Estimates, from a fitted model

ML-estimated highest zone-centre phonon frequency [cm-1]
AlPd3Pt2: 276
Sb0.3P0.7 [No. 194]: 400
LuO4Sb: 781
FeHO5S: 2287
Pr3Mo(ClO2)3: 787
Zn0.5Cu2.5O4: 636
AgBr13Cs6Sm2: 184
sodium hexafluoroplatinate (Na2PtF6): 616
CaF4Ni: 508
DyBiO3: 611
O3ZnZr: 687
TiFeRh0.74Sm0.26PbO6: 727
P2Se6SiSr: 532
B4NdO12Sc3: 1340
Sm2FePt0.2Pd0.8O6: 646
Ca0.94Eu0.06B6: 1314
H2RuCClO3: 3241
CoSb2S6: 405
AgGe3Mg2: 282
Rb4Zr5O12 [P-3m1]: 731
Cl6InLiRb2 [No. 166]: 323
Bi6Cl10N3Rb: 572
Pb0.61Au2.16Ag0.1S4: 388
NdMoPO: 535